Output of a DFT surrogate for real and hypothetical materials (not first-principles results).

β-Al1.25In0.25Ga0.5O3/β-Al1.25Ga0.75O3 on β-Al0.25In0.25Ga1.5O3(−201) by an ML model of a dielectric-dependent hybrid+SOC (remark: this method failed a lab check) => ΔEv (β-Al1.25In0.25Ga0.5O3 relative to β-Al1.25Ga0.75O3) 0.13 eV
Y0.5Bi0.5Al0.5Lu0.5O3/PbTi0.5Hf0.5O3 interface, strained to SrTiO3 (001) by an ML model of a dielectric-dependent hybrid+SOC (remark: this method failed a lab check) => ΔEv (Y0.5Bi0.5Al0.5Lu0.5O3 relative to PbHf0.5Ti0.5O3) 0.14 eV
SrTi0.5Zr0.5O3/KSb0.75Nb0.25O3 interface, strained to SrTiO3 (001) by an ML model of a dielectric-dependent hybrid+SOC (remark: this method failed a lab check) => ΔEv (SrZr0.5Ti0.5O3 relative to KNb0.25Sb0.75O3) 0.46 eV
β-Al0.25In0.5Ga1.25O3/β-Ga1.25Al0.75O3 interface, strained to β-AlGaO3 (010) by an ML model of a dielectric-dependent hybrid+SOC (remark: this method failed a lab check) => ΔEv (β-Al0.25In0.5Ga1.25O3 relative to β-Al0.75Ga1.25O3) 0.21 eV
Na0.5K0.5TaO3/CaSnO3 interface, strained to K0.5Na0.5TaO3 (001) by an ML model of a dielectric-dependent hybrid+SOC (remark: this method failed a lab check) => ΔEv (K0.5Na0.5TaO3 relative to CaSnO3) 0.58 eV
BaTi0.25Hf0.75O3/Ba0.5Ca0.5Sn0.75Ti0.25O3 interface, strained to Sr0.5Ca0.5SnO3 (001) by an ML model of a dielectric-dependent hybrid+SOC (remark: this method failed a lab check) => ΔEv (BaHf0.75Ti0.25O3 relative to Ba0.5Ca0.5Sn0.75Ti0.25O3) 0.26 eV
BaSn0.75Hf0.25O3/Bi0.5La0.5YO3 interface, strained to SrHfO3 (001) by an ML model of a dielectric-dependent hybrid+SOC (remark: this method failed a lab check) => ΔEv (BaHf0.25Sn0.75O3 relative to La0.5Bi0.5YO3) -1.63 eV
La0.5Bi0.5Ga0.75Sc0.25O3/Ba0.5Sr0.5TiO3 on NaTa0.75Nb0.25O3(001) by an ML model of a dielectric-dependent hybrid+SOC (remark: this method failed a lab check) => ΔEv (La0.5Bi0.5Ga0.75Sc0.25O3 relative to Ba0.5Sr0.5TiO3) 0.53 eV
β-Ga1.75Al0.25O3/β-Al1.25In0.25Ga0.5O3 interface, strained to β-Al0.75In0.25GaO3 (−201) by an ML model of a dielectric-dependent hybrid+SOC (remark: this method failed a lab check) => ΔEv (β-Al0.25Ga1.75O3 relative to β-Al1.25In0.25Ga0.5O3) 0.10 eV
KSb0.5Ta0.5O3/KTaO3 interface, strained to PrScO3 (001) by an ML model of a dielectric-dependent hybrid+SOC (remark: this method failed a lab check) => ΔEv (KTa0.5Sb0.5O3 relative to KTaO3) -0.28 eV
β-In0.5Al0.5GaO3/β-Ga1.5Al0.5O3 interface, strained to β-Al0.75Ga1.25O3 (−201) by an ML model of a dielectric-dependent hybrid+SOC (remark: this method failed a lab check) => ΔEv (β-Al0.5In0.5GaO3 relative to β-Al0.5Ga1.5O3) 0.50 eV
β-AlIn0.25Ga0.75O3/β-Al1.5In0.25Ga0.25O3 on β-Ga2O3(010) by an ML model of a dielectric-dependent hybrid+SOC (remark: this method failed a lab check) => ΔEv (β-AlIn0.25Ga0.75O3 relative to β-Al1.5In0.25Ga0.25O3) 0.11 eV
β-AlGaO3/β-Ga0.5Al1.5O3 interface, strained to β-Ga2O3 (010) by an ML model of a dielectric-dependent hybrid+SOC (remark: this method failed a lab check) => ΔEv (β-AlGaO3 relative to β-Al1.5Ga0.5O3) 0.13 eV
K0.5Ag0.5Nb0.75Sb0.25O3/La0.5Bi0.5Al0.25Lu0.75O3 on SrTiO3(001) by an ML model of a dielectric-dependent hybrid+SOC (remark: this method failed a lab check) => ΔEv (K0.5Ag0.5Nb0.75Sb0.25O3 relative to La0.5Bi0.5Al0.25Lu0.75O3) -0.98 eV
β-Al0.5In0.25Ga1.25O3/β-Al1.5In0.25Ga0.25O3 on β-Al0.25In0.25Ga1.5O3(010) by an ML model of a dielectric-dependent hybrid+SOC (remark: this method failed a lab check) => ΔEv (β-Al0.5In0.25Ga1.25O3 relative to β-Al1.5In0.25Ga0.25O3) 0.29 eV
β-Ga2O3/β-Ga0.5Al1.5O3 interface, strained to β-Co2O3 (010) by an ML model of a dielectric-dependent hybrid+SOC (remark: this method failed a lab check) => ΔEv (β-Ga2O3 relative to β-Al1.5Ga0.5O3) 0.16 eV